At the ML-DFT-r2SCAN level, Sr2YMnO5 [P-42m] (at 300 K) shows a lattice thermal conductivity without isotope scattering of 2.87 W/(m·K). At the ML-DFT-r2SCAN level, SiGe (110) with a TaAl3 overlayer shows an interface energy of 1.25 J m-2.